Neither calculated nor measured, every value below is a machine-learned model's estimate of what the named method would find. Some random noise has been added.

This section concerns the RuAl(110)/Re-ended rhenium diboride-type ReB2(0001) stack with Cl at an areal density of 2.9 nm^-2 between the layers (remark: not checked against measurements), whose interfacial work of separation (both surfaces relaxed, impurity retained by the one that binds it more strongly) in ML-predicted r2SCAN is 1.7 J/m2.
With ML-predicted r2SCAN, the separation energy per unit area (after relaxation, impurity kept on the side that minimizes the energy) for Au(111) on YVO4(100) (zircon structure) with Cl at an areal density of 4.5 nm^-2 where the two meet (remark: not checked against measurements) is 0.0 J/m2.
The table lists the ML-predicted HSE06 pair binding energy for one S atom in place of a host N atom as a nearest neighbour of Sb on the N sublattice in BN (P63/mmc) (remark: all defects neutral) as 0.8 eV.
Q: What is the ML-predicted r2SCAN+rVV10 interfacial work of separation (both surfaces relaxed, impurity retained by the one that binds it more strongly) for the Ir(001)/rock salt-type TiN(001) boundary decorated with 7.5e14 Mn atoms per square centimetre (remark: this method has passed no lab check, and failed one on pairs that react)? A: 4.1 J/m2.
Note that the ML-predicted r2SCAN segregation energy (minimum dopant energy over interface sites minus its energy within the semiconductor) for an extra Fe atom between lattice sites located at the Si(001)/BaGe6 boundary (remark: an idealized interface) is -1.7 eV.
In the case of Br occupying one Ge site as a nearest neighbour of substitutional S on the Ge site in germanium (remark: all defects neutral), the defect-pair binding energy from ML-predicted HSE06 is about 2.0 eV.
Entry for the Ru(0001)-on-HfO2(111) (baddeleyite structure) interface carrying a sheet density of 4.1e14 O atoms per cm² (remark: this method failed a lab check: a work of adhesion's change between two substrates): ML-predicted r2SCAN+rVV10 work of adhesion (energy per area to part the interface into relaxed surfaces, leaving the impurity where the energy is lower) = 1.3 J/m2.
Q: What is the ML-predicted r2SCAN minimum segregation energy (interface minus semiconductor interior, at the most favourable site) for a substitutional Al atom at the buried interface of YZn3-covered Si(110) (remark: an idealized interface)? A: about -1.0 eV.
The table lists the ML-predicted HSE06 pair binding energy for an interstitial Ag atom immediately neighbouring the Ag-on-Ge substitution in SiGe (remark: all defects neutral) as 1.54 eV.
Note that the ML-predicted HSE06 binding energy (cost of moving the two defects far apart, all species neutral) for the Co_Zn substitutional defect and Zn at an interstitial site in adjacent positions in the zinc-blende ZnSe lattice is about 2.1 eV.
For A-type sesquioxide-type La2O3(0001) covered first with a sheet density of 1.3e15 Cl atoms per cm² and then with Au(111) (remark: this method failed a lab check: a work of adhesion's change between two substrates), the relaxed work of separation (impurity left on the energetically preferred surface) at the ML-predicted r2SCAN+rVV10 level of theory is 1.3 J/m².
Evaluating the capture energy (drop in energy on adding one neutral interstitial to the neutral cluster) for an extra Hf atom between lattice sites added to a vacancy whose nearest neighbours include four In in silicon with ML-predicted HSE06 gives about 1.51 eV.
Checked the ML-predicted HSE06 binding energy (separated minus paired, all defects neutral) for Si (Fd-3m) with Cl occupying one Si site sitting right next to Br occupying one Si site and got 3.0 eV.
Going by ML-predicted r2SCAN, the interfacial segregation energy (energy at the preferred interface site, taking the semiconductor interior as zero) for the Zr interstitial at the interface between Pd5In3 and Si(111) (remark: an idealized interface) should be -2.3 eV.
For a system consisting of the Cr_i defect trapped by a dopant-vacancy complex of composition As4V in Si, the ML-predicted HSE06 trap binding energy (last interstitial only, all species neutral, positive if trapped) is about 1.2 eV.
The ML-predicted r2SCAN prediction for the segregation energy of Hf2Pd on Si(001) with one Te atom in place of a host Si atom at the interface (remark: an idealized interface) is about -2.0 eV.
The ML-predicted r2SCAN data give the relaxed adhesion energy (work per area to split the interface, minimized over which surface keeps the impurity) for Ru(0001) in contact with B-ended aluminium diboride-type HfB2(0001) across an interface containing Cl at a dose of 1.2e15 cm^-2 (remark: not checked against measurements) as 0.53 J/m2.
